Estimates for ideal, clean interfaces

{"compound": "Fddd TiGe2(010) on I4/mmm NbGa3(101)", "method": "ML-r²SCAN+rVV10", "work of separation per unit area [J m-2]": 2.6}
{"compound": "anti-bixbyite magnesium phosphide (110) covered by α-Ta(110)", "method": "ML-r²SCAN+rVV10", "remark": "this method failed a lab check: work of separation", "work of separation per unit area [J m-2]": 2.61}